crystal	symmetry	theory	remark	highest zone-center phonon [cm⁻¹]
TaTi₆NbFe₁₁Sb₂As₆	Pmm2	ML-HSEsol	without LO-TO splitting	339
LiNiVO₄	C2/c	ML-r2SCAN+U	without LO-TO splitting	881
Nd₂HfGeTe₆	C2/m	ML-r2SCAN+rVV10	without LO-TO splitting	176
CrTaO₄	Imma	ML-r2SCAN meta-GGA	without LO-TO splitting	862
BaCoTeO6	P312	ML-r2SCAN+U	without LO-TO splitting	696
RaZnSnS₄	Ama2	ML-r2SCAN+rVV10	without LO-TO splitting	377
Tl₂NpF₆	Fm-3m	ML-r2SCAN+rVV10	without LO-TO splitting	500
RbAlV₂O₇	P2/c	ML-r2SCAN+U	without LO-TO splitting	1047
LuTi₁₂AlO₆	R-3m	ML-r2SCAN meta-GGA	without LO-TO splitting	574
ThTaN3	R3c	ML-r2SCAN meta-GGA	without LO-TO splitting	861
Ca2V2InO8	R3	ML-r2SCAN+U	without LO-TO splitting	857
CePO₄	P2₁/c	ML-r2SCAN+U	without LO-TO splitting	1104
KLiI2	C2/c	ML-r2SCAN+rVV10	without LO-TO splitting	296
SrIn₃GeAs₃	Imm2	ML-r2SCAN meta-GGA	without LO-TO splitting	241
MnSn	R-3m	ML-r2SCAN meta-GGA	without LO-TO splitting	232
KSiF₅	C2/c	ML-r2SCAN meta-GGA	without LO-TO splitting	817
TlLuO₂	R-3m	ML-r2SCAN meta-GGA	without LO-TO splitting	514
Cd3IrO6	Ia-3	ML-r2SCAN meta-GGA	without LO-TO splitting	683
Ba₆La₂Ga₄O₁₅	Cc	ML-r2SCAN meta-GGA	without LO-TO splitting	719
CdLa₄Ti₄O₁₅	P-3	ML-r2SCAN meta-GGA	without LO-TO splitting	782
Ti₂TaMo₂	I4/mmm	ML-r2SCAN meta-GGA	without LO-TO splitting	275
La₃Ga₅SiO₁₄	P321	ML-r2SCAN meta-GGA	without LO-TO splitting	892
C₉H₇FN₂O	P2₁2₁2₁	ML-r2SCAN+rVV10	without LO-TO splitting	3305
PrAsO4	I41/amd	ML-r2SCAN meta-GGA	without LO-TO splitting	877
PbAl2O5	Cmcm	ML-r2SCANh	without LO-TO splitting	826
Si₃F₈	P2₁/c	ML-r2SCAN+rVV10	without LO-TO splitting	924
In₂(TeS₃)₃	P-4	ML-r2SCAN meta-GGA	without LO-TO splitting	362
Sr₂ScAlO₆	P2₁/c	ML-r2SCAN+U	without LO-TO splitting	796
Cs₂SiSe₃	P-1	ML-r2SCAN+rVV10	without LO-TO splitting	473
ScPtGe	F-43m	ML-r2SCAN meta-GGA	without LO-TO splitting	228
ScTa₇O₁₉	P6₃22	ML-r2SCAN meta-GGA	without LO-TO splitting	965
Rb2Ti3O6(O2)	Pmmn	ML-r2SCAN0	without LO-TO splitting	1051